Surrogate-model predictions

estimated r2SCAN+rVV10 gives Cmcm V2B3(010) on Fm-3m Li3Sb(100) (remark: this method failed a lab check: work of separation) an ideal work of separation of 2.13 J m-2.

estimated r2SCAN+rVV10 predicts that Pnma Sr3GeO(001) on Fm-3m Rb2Se(110) has an ideal work of separation of 0.52 J m-2.

estimated r2SCAN+rVV10 predicts that cubic CdSe(110) on a Cu2SiS3(010) substrate has an ideal work of separation of 0.34 J m-2.

estimated r2SCAN+rVV10 gives VH2(111) on a SrCl2(111) substrate (remark: this method failed a lab check: work of separation) an ideal work of separation of 0.29 J m-2.

estimated r2SCAN+rVV10 predicts that AuSn4(010) on an AuZn(110) substrate has an ideal work of separation of 1.27 J m-2.

estimated r2SCAN+rVV10 predicts that LaCuO3(11-20) on a Ga2Se3(010) substrate (remark: this method failed a lab check: work of separation) has an ideal work of separation of 1.15 J m-2.

estimated r2SCAN+rVV10 gives PtCoO2(0001) on a CuAl(10-1) substrate an ideal work of separation of 5.53 J m-2.

estimated r2SCAN+rVV10 predicts that LaCuO2(01-12) on a Ba2CaWO6(110) substrate has an ideal work of separation of 0.92 J m-2.

estimated r2SCAN+rVV10 gives V8N(100) on an InP(110) substrate (remark: this method failed a lab check: work of separation) an ideal work of separation of 3.27 J m-2.

estimated r2SCAN+rVV10 predicts that Im-3m W(110) on F-43m ZnS(100) (remark: this method failed a lab check: work of separation) has an ideal work of separation of 2.44 J m-2.

estimated r2SCAN+rVV10 predicts that Na2HgO2(001) on a LiZnN(110) substrate has an ideal work of separation of 1.05 J m-2.

estimated r2SCAN+rVV10 predicts that a film of Al(001) on B-ended ScB2(11−21) (aluminium diboride structure) (remark: this method has passed no lab check, and failed one on pairs that react) has an ideal work of separation of 2.95 J m-2.